Al4Zn7Cd3Se15 (001) [P1]
functional: ML-DFT (r2SCAN)
specific surface energy: 0.45 J/m²

gallium phosphide (11-20) [P63mc], from the bulk band edges
functional: ML-DFT (r2SCAN)
ionization potential (IP): 5.36 eV

UPb2Na2S6 [C2/m]
functional: ML-r²SCAN+rVV10
conduction-band effective mass: 19.8 m_0

tetragonal Ir3Si(101)/cubic erbium arsenide (100)
functional: ML-r²SCAN+rVV10
remark: this method failed a lab check
W_sep: 2.65 J/m²

ZrY2GeSe6 [P21/m]
functional: ML-r²SCAN+rVV10
effective mass of a hole (m*h): 0.74 m_0

Co8NbY3 [R3m]
functional: ML-DFT (r2SCAN)
ħω_p: 2.41 eV

LaY2O4 [C2/c]
functional: ML-r²SCAN and HSE06
high-frequency relative permittivity: 5.44

hafnium disulfide [P63/mmc], point defect Li_i
functional: ML-r²SCAN+rVV10 with HSE06 band edges
remark: further charges may be stable
charge-state transition level (+/0) referenced to the VBM: 1.86 eV

barium fluorochloride [P4/nmm], point defect H_i
functional: an ML model of the study of a defect (r²SCAN+rVV10, against HSE06's band edges)
remark: further charges may be stable
ΔHf of the defect at EF = E_VBM + Eg/2 in its most favorable growth limit: 2.07 eV

NbCa2BaP3O [P1]
functional: ML-GW (G₀W₀@r²SCAN)
predicted energy gap: 1.92 eV

SiSeS [P21/c], V on Si's site
functional: an ML model of the study of a defect (r²SCAN+rVV10, against HSE06's band edges)
remark: further charges may be stable
ΔHf of the defect at EF = E_VBM + Eg/2 in its most favorable growth limit: 1.05 eV

Al2ZnSe2S2 [C2/c]
functional: ML-r²SCAN+rVV10
conduction-band effective mass: 0.34 m_0

TiSi3 [P-1]
functional: ML-DFT (r2SCAN)
predicted energy gap: 0.00 eV

monolayer α-In2Se3 (octahedral indium down)/copper(111)
functional: ML-r²SCAN+rVV10
ideal work of separation (unrelaxed): 1.25 J/m²

β-(AlxGa1−x)2O3 (x = 0.375)/β-(AlxIn1−x)2O3 (x = 0.75) (substrate: β-Al1.25In0.5Ga0.25O3(−201))
functional: an ML model of a dielectric-dependent hybrid + SOC
remark: this method failed a lab check
CBO (β-Al1.5In0.5O3 relative to β-Al0.75Ga1.25O3): 0.47 eV

monolayer ZrS2 on Re(10-10)
functional: ML-r²SCAN+rVV10 with HSE06 band edges
remark: this method failed a lab check
Schottky barrier Φn: 0.69 eV

SnCa2S3F2 [Pnma]
functional: ML-DFT (r2SCAN)
high-frequency relative permittivity: 4.34

tetragonal InGaAs2(100) [zincblende (110)]/tetragonal InGaAs2(112) [zincblende (110)]
functional: ML-r²SCAN+rVV10 with HSE06 band edges
VBO (film relative to the substrate): 0.00 eV

a-S95N5 (ρ = 2.432 g/cm³)
functional: ML-r²SCAN+rVV10
remark: a learned potential made the glass
ΔEf: 0.23 eV/atom

Ga2Ni2La2C [C2/m]
functional: ML-DFT (r2SCAN)
formation enthalpy: -0.52 eV/atom

film of ScTi on amorphous silica
functional: ML-DFT (r2SCAN)
remark: a learned potential made the glass
work of separation W_sep without relaxation: 3.65 J/m²

AgYbH3 [Pm-3m]
functional: ML-DFT (r2SCAN)
bulk resistivity at room temperature: 12.1 micro-ohm cm

Al2Si2O7 [Aea2], O hopping between interstitial positions, ion charge: 1, path: the easiest
functional: ML-HSE06 on a learned potential's paths
Em: 0.99 eV

dimanganese phosphide (112) [Pnma]
functional: ML-DFT (r2SCAN)
WF: 4.24 eV

amorphous Ti0.7Lu0.3O1.13N0.48/gallium nitride interface
functional: ML-r²SCAN with hybrid band edges
remark: a learned potential made the glass; this method failed a lab check
conduction band offset (CBO, Ti0.7Lu0.3O1.13N0.48 relative to GaN): 0.27 eV

Ca2Li6SrSi3Te12 [P3m1]
functional: ML-r²SCAN+rVV10
conduction-band effective mass: 0.43 m_0

amorphous Si45Co41Hf14 oxide
functional: ML-r²SCAN with HSE06's shift
remark: a learned potential made the glass; this method failed a lab check
predicted Tauc gap: 4.37 eV

AuPtPd [Cm]
functional: ML-r²SCAN+rVV10
rigidity modulus: 51 GPa

NpPaO6 [I4/mmm]
functional: ML-DFT (r2SCAN)
effective mass of a hole (m*h): 1.39 m_0

ZrAuSiSb [P4/nmm], (111) surface
functional: ML-r²SCAN+rVV10
WF: 4.47 eV

aluminum tantalate [P2/c], neutral point defect V_O, O-rich chemical potentials
functional: ML-DFT (r2SCAN)
formation energy E_f: 6.69 eV

Os3Zn on amorphous HfO2 with 4.5 O/nm² between them
functional: ML-DFT (r2SCAN)
remark: a learned potential made the glass
work of separation W_sep without relaxation: 2.54 J/m²